These calculated values have been blurred a little, so none is exact

Compound  Symmetry  System  Method  Binding energy at E_F = the conduction band's bottom [eV]
zinc-blende GaAs  F-43m  Se on As's site next to interstitial H  approximate HSE06  0.22